* Cs2NpCdIn2Te5 (P63mc, no. 186): ML-r2SCAN+rVV10 effective mass of a hole (m*_h) 0.71 m_e